A (211) slab of Hf₃Mg₂ (space group P4/mbm) was studied in ML-DFT-r2SCAN, where its surface energy σ equals 1.48 J/m2.
the Rh₃Ti/amorphous Al₂O₃ interface was studied in ML-DFT-r2SCAN (remark: a learned potential made the glass), where its ideal work of separation with unrelaxed surfaces equals 1.83 J/m2.
Within ML-DFT-r2SCAN, a neutral Ir vacancy (V_{Ir}) in Y₄IrGa (space group F4̄3m) (μ_Ir at the Ir-rich limit) is found to have a formation enthalpy of 2.94 eV.
A (001) slab of sodium nickel oxide (NaNiO₂) (space group C2/m) (from the bulk band edges) was studied in ML-DFT-HSE06, where its E_vac − E_VBM equals 2.75 eV.